Approximate values from a learned model for materials that may not exist (not simulated directly):

We ran ML-r²SCAN on monoclinic As4 Cd2 Fe1 P2 Sn2 (P2_1) and found that its summed IR intensity ΣI_IR is 2486 km/mol.
When orthorhombic Ag2 Hg1 I2 S1 (Cmc2_1) is calculated with ML-r2SCAN+rVV10 and r2SCAN, the summed IR intensity ΣI_IR is 500 km/mol.
When Sr5Ti3O12F (P21) is calculated with ML-r2SCAN+U and HSE06, the summed IR intensity ΣI_IR is 18027 km/mol.
When Ba5Cr3O12F (P21) is calculated with ML-r2SCAN+U and HSE06, the summed IR intensity ΣI_IR is 13557 km/mol.